Estimated by a model fitted to DFT

Task: estimate the ML-r²SCAN+rVV10 result for a tetragonal CaO2(001)/cubic CaS(100) stack.
Answer: work of separation 0.5 J/m²

Q: What does ML-r²SCAN+rVV10 give for a monoclinic CuAl(10-1)/fcc Pt(111) stack?
A: The work of separation is 4.4 J/m².

Task: estimate the ML-r²SCAN+rVV10 result for a tetragonal V8N(100)/orthorhombic Rh2O3(001) stack (remark: this method failed a lab check: work of separation).
Answer: work of separation 5.7 J/m²

Task: estimate the ML-r²SCAN+rVV10 result for I-4 ZnGa2Te4(100) on R-3m CuCrO2(01-12).
Answer: work of separation 0.6 J/m²

Q: What does ML-r²SCAN+rVV10 give for a half-Heusler YNiSb(110)/cubic ScAuSn(100) stack?
A: The work of separation is 1.9 J/m².

Q: What does ML-r²SCAN+rVV10 give for a TiSi2(010) (Cmcm)/orthorhombic Y4C5(110) stack?
A: The work of separation is 2.8 J/m².

Q: What does ML-r²SCAN+rVV10 give for Fd-3m ZrMo2(110) on P63/mcm Nb5N6(10-10)?
A: The work of separation is 4.2 J/m².

Q: What does ML-r²SCAN+rVV10 give for a bcc V(110)/rhombohedral MoB2(01-12) stack?
A: The work of separation is 5.5 J/m².

Task: estimate the ML-r²SCAN+rVV10 result for a cubic RuAl(110)/cubic PbS(111) stack (remark: this method failed a lab check: work of separation).
Answer: work of separation 1 J/m²

Q: What does ML-r²SCAN+rVV10 give for an orthorhombic TiSi(110)/rhombohedral PdCoO2(0001) stack?
A: The work of separation is 4.8 J/m².

Task: estimate the ML-r²SCAN+rVV10 result for a cubic TaC(100)/tetragonal Bi2OS2(001) stack (remark: this method failed a lab check: work of separation).
Answer: work of separation 0.7 J/m²

Task: estimate the ML-r²SCAN+rVV10 result for a cubic GaAs(100)/zinc-blende BeTe(100) stack.
Answer: work of separation 1.5 J/m²